NaNb12Bi2TeO10 (C2/m) | ML-r²SCAN | reflection dip wavelength λ_dip: 508 nm
Ca12 La4 Sc7 Te24 Y1 (P3m1, No. 156) | ML-r2SCAN+rVV10 | reflection dip wavelength λ_dip: 670 nm
La2AuZn3 (Pmm2) | ML-r²SCAN | reflection dip wavelength λ_dip: 499 nm
Au4RhMg (F-43m) | ML-r²SCAN | reflection dip wavelength λ_dip: 532 nm
La2 Mn2 O7 Ra1 (I4/mmm, No. 139) | ML-r2SCAN+U | reflection dip wavelength λ_dip: 546 nm
In5 Ru1 Sc3 (P6̄2m, No. 189) | ML-r²SCAN | reflection dip wavelength λ_dip: 531 nm
Al6 Cu4 Sr1 (P6̄m2, No. 187) | ML-r²SCAN | reflection dip wavelength λ_dip: 546 nm
K2Ag6GaP (R-3m) | ML-r²SCAN | reflection dip wavelength λ_dip: 568 nm
ZrPt2Au (I4/mmm) | ML-r²SCAN | reflection dip wavelength λ_dip: 511 nm
Au4 Ca3 P4 (P3̄m1, No. 164) | ML-r²SCAN | reflection dip wavelength λ_dip: 545 nm
ordered YSb₀.₇₅As₀.₂₅ (Cmmm, No. 65) | ML-r²SCAN | reflection dip wavelength λ_dip: 526 nm
Au2 B3 Nb12 Zn1 (P4/mcc, No. 124) | ML-r²SCAN | reflection dip wavelength λ_dip: 478 nm
Bi1 Rh1 Sn2 (R3m, No. 160) | ML-r2SCAN+rVV10 | reflection dip wavelength λ_dip: 503 nm
Sn4Rh9Al13 (P-6m2) | ML-r²SCAN | reflection dip wavelength λ_dip: 445 nm
Al2 Au5 In3 Zr5 (Cmcm, No. 63) | ML-r²SCAN | reflection dip wavelength λ_dip: 518 nm
Ag5 In3 (P4/mmm, No. 123) | ML-r²SCAN | reflection dip wavelength λ_dip: 539 nm